Output of a DFT surrogate for possibly hypothetical materials

We ran ML-HSE06 on Al vacancy in AlBO3 (P21/c) (remark: further charges may be stable) and found that its ε(-1/0) − E_v is 1.48 eV.

We ran ML-HSE06 on a vacancy on the Cu sublattice in BaCuSi2S3 (P2_1/m, No. 11) (remark: further charges may be stable) and found that its ε(-1/0) − E_v is 0.12 eV.

When a vacancy on the P sublattice in Sr3InP3 (Pnma, No. 62) is calculated with ML-HSE06 (remark: further charges may be stable), the ε(-1/0) − E_v is 1.42 eV.

We ran ML-r2SCAN+rVV10 with HSE06 band edges on Se on Br's site in Nb3SBr7 (P3m1) (remark: further charges may be stable) and found that its ε(-1/0) − E_v is 0.98 eV.

We ran ML-HSE06 on Al replacing Si in melilite-type Ba2MgSi2O7 (remark: further charges may be stable) and found that its ε(-1/0) − E_v is 1.34 eV.

We ran ML-HSE06 on a vacancy on the S sublattice in Cu3TaS4 (P-43m, No. 215) (remark: further charges may be stable) and found that its ε(-1/0) − E_v is 2.68 eV.

We ran ML-HSE06 on a substitutional Al impurity in Si (P6_3/mmc, No. 194) (remark: further charges may be stable) and found that its ε(-1/0) − E_v is 0.04 eV.

When Ti replacing Si in SiTe2 (I-42d, No. 122) is calculated with ML-HSE06 (remark: further charges may be stable), the ε(-1/0) − E_v is 1.03 eV.

We ran ML-r2SCAN with HSE06 band edges on Li on Zn's site in Zn3BeSe4 (P-43m) (remark: further charges may be stable) and found that its ε(-1/0) − E_v is 0.19 eV.

We ran ML-r2SCAN+rVV10 with HSE06 band edges on Mg replacing Al in Sr2AlGeP (P2_1/m, No. 11) (remark: further charges may be stable) and found that its ε(-1/0) − E_v is 0.00 eV.

We ran ML-HSE06 on Li on Be's site in BeGeO3 (Cmcm) (remark: further charges may be stable) and found that its ε(-1/0) − E_v is 0.79 eV.

When Pb replacing Te in Ca2TeSe (P6_3/mmc, No. 194) is calculated with ML-r2SCAN+rVV10 with HSE06 band edges (remark: further charges may be stable), the ε(-1/0) − E_v is 1.31 eV.

We ran ML-r2SCAN+rVV10 with HSE06 band edges on Rh on Se's site in NaDySe2 (R-3m) (remark: further charges may be stable; 4f levels left out) and found that its ε(-1/0) − E_v is 1.31 eV.

When C on N's site in SmN (P63mc) is calculated with ML-DD-RSH-CAM (remark: further charges may be stable; 4f levels left out), the ε(-1/0) − E_v is 1.48 eV.

We ran ML-HSE06 on Li on Be's site in BeCdSn2As4 (I-4) (remark: further charges may be stable) and found that its ε(-1/0) − E_v is 0.02 eV.

We ran ML-HSE06 on a Mg-on-In antisite in AgMg2InS4 (Cm, No. 8) (remark: further charges may be stable) and found that its ε(-1/0) − E_v is 0.34 eV.

We ran ML-DD-RSH-CAM on Co replacing Te in GdBiTe3 (P2_1/m, No. 11) (remark: further charges may be stable) and found that its ε(-1/0) − E_v is 0.60 eV.

We ran ML-r2SCAN with HSE06 band edges on O replacing Se in Au6Zn3Sb4Se12 (Pm, No. 6) (remark: further charges may be stable) and found that its ε(-1/0) − E_v is 1.20 eV.

When Mg replacing Ga in Ga2S3 (P1, No. 1) is calculated with ML-r2SCAN+rVV10 with HSE06 band edges (remark: further charges may be stable), the ε(-1/0) − E_v is 0.86 eV.

We ran ML-r2SCAN with HSE06 band edges on Nb replacing Mo in MgMoO4 (C2/m, No. 12) (remark: further charges may be stable) and found that its ε(-1/0) − E_v is 1.72 eV.

When C on N's site in Ba5Si2N6 (P212121) is calculated with ML-HSE06 (remark: further charges may be stable), the ε(-1/0) − E_v is 1.36 eV.

When a vacancy on the Au sublattice in ThAu2P2 (P-3m1, No. 164) is calculated with ML-r2SCAN with HSE06 band edges (remark: further charges may be stable), the ε(-1/0) − E_v is 0.00 eV.

We ran ML-r2SCAN with HSE06 band edges on a vacancy on the Bi sublattice in Bi2Cu4O5 (C2, No. 5) (remark: further charges may be stable) and found that its ε(-1/0) − E_v is 0.35 eV.

When the H interstitial in ZnZrNb2O8 (P2, No. 3) is calculated with ML-HSE06 (remark: further charges may be stable), the ε(-1/0) − E_v is 4.45 eV.

When a vacancy on the Cl sublattice in Cs2PtCl6 (Fm-3m, No. 225) is calculated with ML-HSE06 (remark: further charges may be stable), the ε(-1/0) − E_v is 3.13 eV.

We ran ML-HSE06 on Te replacing I in BiI3 (R-3, No. 148) (remark: further charges may be stable) and found that its ε(-1/0) − E_v is 1.06 eV.

When N on O's site in Sr2CaGe2O7 (P-421m) is calculated with ML-DD-RSH-CAM (remark: further charges may be stable), the ε(-1/0) − E_v is 4.07 eV.

When a vacancy on the N sublattice in α-Ge3N4 is calculated with ML-HSE06 (remark: further charges may be stable), the ε(-1/0) − E_v is 2.38 eV.

When Mg replacing In in CuZn3InS5 (P1, No. 1) is calculated with ML-r2SCAN with HSE06 band edges (remark: further charges may be stable), the ε(-1/0) − E_v is 0.17 eV.

We ran ML-r2SCAN with HSE06 band edges on Cl replacing O in Sc2Mo3O12 (Pbcn, No. 60) (remark: further charges may be stable) and found that its ε(-1/0) − E_v is 5.09 eV.

When a vacancy on the Na sublattice in Na2ZnSnSe4 (I-4, No. 82) is calculated with ML-HSE06 (remark: further charges may be stable), the ε(-1/0) − E_v is 0.42 eV.

When C replacing As in CaZn2As2 (P-3m1, No. 164) is calculated with ML-HSE06 (remark: further charges may be stable), the ε(-1/0) − E_v is 0.00 eV.